formula & symmetry & method & remark & highest zone-center phonon [cm-1] \\
\hline
Ba2Pd3SeO7 & P-1 & ML-r2SCAN & without LO-TO splitting & 691 \\
Cs2MgO2 & #139 & ML-r²SCAN+U+rVV10 & without LO-TO splitting & 648 \\
GaTe & #160 & ML-r²SCAN+rVV10 & without LO-TO splitting & 281 \\
Na5Nd6Mn3RuO22 & P21/c & ML-r2SCAN & without LO-TO splitting & 750 \\
Bi2Cu & P-3m1 & ML-r²SCAN+rVV10 & without LO-TO splitting & 166 \\
Sn4TeS3 & Pm & ML-r²SCAN+rVV10 & without LO-TO splitting & 275 \\
Mn2CrNi2SbF16 & R-3 & ML-r²SCAN+U & without LO-TO splitting & 624 \\
LiUCl6 & C2 & ML-r²SCAN+rVV10 & without LO-TO splitting & 351 \\
LuNi7O12 & #204 & ML-r²SCAN+rVV10 & without LO-TO splitting & 622 \\
ZnIn2GeO6 & #146 & ML-r2SCAN & without LO-TO splitting & 664 \\
Ra2MgTeO6 & Fm-3m & ML-r2SCAN & without LO-TO splitting & 670 \\
Co(BrO3)2 & P-1 & ML-r2SCAN & without LO-TO splitting & 858 \\
Lu4BeZnO8 & #62 & ML-r²SCANh & without LO-TO splitting & 850 \\
RbCrSiO4 & #62 & ML-r2SCAN & without LO-TO splitting & 1049 \\
VSb3As2O15 & C2/c & ML-HSE06 & without LO-TO splitting & 977 \\
Al2ZnGa2CS5 & #83 & ML-r2SCAN & without LO-TO splitting & 662 \\
Mg2Sc2Te5 & #160 & ML-r²SCAN+rVV10 & without LO-TO splitting & 302 \\
Sr5Zn2(BO3)4F2 & #15 & ML-r2SCAN & without LO-TO splitting & 1352 \\
Y3WO6(LaO3) & #173 & ML-r2SCAN & without LO-TO splitting & 845 \\
Li4SnO4 & Cmcm & ML-r2SCAN & without LO-TO splitting & 737 \\
C16H18ClNO & #127 & ML-r²SCAN+rVV10 & without LO-TO splitting & 3310 \\
BaScAgSeS2 & Cmcm & ML-r²SCAN+rVV10 & without LO-TO splitting & 294 \\
TiSb12O20 & #197 & ML-r2SCAN & without LO-TO splitting & 764 \\
Ba9Ca4Ta8Pb3O36 & #99 & ML-r2SCAN & without LO-TO splitting & 857 \\
Tb10Hf5Ge8C2 & #63 & ML-r2SCAN & without LO-TO splitting & 561 \\
MgBe3TeSe3 & Pmn21 & ML-r2SCAN & without LO-TO splitting & 534 \\
KZn4(BO3)3 & #13 & ML-r2SCAN & without LO-TO splitting & 1407 \\
CeAl5 & #191 & ML-r2SCAN & without LO-TO splitting & 370 \\
Ba3Sr2V3O13 & #147 & ML-PBEsol+U & without LO-TO splitting & 910 \\
FeSb16Te2H14N6O2 & #2 & ML-r²SCAN+rVV10 & without LO-TO splitting & 3020 \\
Ca2SiS4 & #11 & ML-r2SCAN & without LO-TO splitting & 556 \\
Li7MnRuO6 & #2 & ML-r2SCAN & without LO-TO splitting & 668 \\